Estimated by a model fitted to DFT

## beta-silicon nitride, substitutional Sn on the Si site paired with substitutional P on the Si site
ML-estimated DFT-HSE06 results
binding energy for P_{Si}′ + Sn_{Si}′′ → (P_{Si}-Sn_{Si})′′′ (isolated defects minus complex): -0.05 eV

## 4H-silicon carbide, substitutional Bi on the C site paired with substitutional Al on the Si site
surrogate DFT-HSE06 results
binding energy for neutral defects (isolated defects minus complex): 3.32 eV

## cubic indium oxide, Li interstitial paired with substitutional As on the O site
ML-estimated DFT-HSE06 results
binding energy for neutral defects (isolated defects minus complex): 1.28 eV

## rutile GeO2 (P42/mnm), O on Ge's site next to Sc on Ge's site
ML-predicted DFT-HSE06 results
remark: shallow levels aren't counted
E(0/+1) - E_VBM: 1.3 eV